Values estimated by a neural network for known or invented materials

We ran ML-r²SCAN+U on FNbO (Pnma, #62) and found that its shear modulus μ is 44.2 GPa. We ran ML-r2SCAN meta-GGA on Ge2NpTi (R-3m, #166) and found that its shear modulus μ is 57 GPa. When Ca3GaLa2 (Cm, #8) is calculated with ML-r2SCAN meta-GGA, the shear modulus μ is 14.9 GPa. We ran ML-r2SCAN meta-GGA on Ca2O7Sn2Sr (Cmc2_1, #36) and found that its shear modulus μ is 75 GPa. We ran ML-r2SCAN meta-GGA on In3Mg3Zr2 (Pmmm, #47) and found that its shear modulus μ is 54 GPa. We ran ML-r²SCAN+U on Cu2O4Ti (Pnma, #62) and found that its shear modulus μ is 39.6 GPa. We ran ML-r2SCAN meta-GGA on GaS5Y5 (C2/m, #12) and found that its shear modulus μ is 44.6 GPa. We ran ML-r2SCAN meta-GGA on Hf3Cu4Si6 (I4/mmm) and found that its shear modulus μ is 95 GPa. When Mg2NiRhSb2 (Ibam) is calculated with ML-r2SCAN meta-GGA, the shear modulus μ is 35.4 GPa. We ran ML-r2SCAN meta-GGA on CaP2Sn2 (I4/mmm, #139) and found that its shear modulus μ is 22.3 GPa. When Y2HfSnW2O12 (P2) is calculated with ML-r2SCAN meta-GGA, the shear modulus μ is 61 GPa. We ran ML-r2SCAN meta-GGA on Ca3Cu2FeMg4Pd4Si5 (Pmn2_1, #31) and found that its shear modulus μ is 44.9 GPa. When Ca2O6PtSn (P2_1/c, #14) is calculated with ML-r²SCAN+U, the shear modulus μ is 79 GPa. We ran ML-DFT (PBEsol) on N4Si2VY (R-3m, #166) and found that its shear modulus μ is 104 GPa. When Er3SbBeSe3 (Pm-3m) is calculated with ML-r²SCAN+rVV10, the shear modulus μ is 45.3 GPa. When Ni3Ru6SbSc4 (P4/nmm, #129) is calculated with ML-r2SCAN meta-GGA, the shear modulus μ is 84 GPa.